formula, space group, method, energy at which direct absorption first reaches 1 per micrometre [eV]
FrLaTe2, C2/m, ML-r2SCAN+rVV10 shifted to the HSE06 gap, 2.68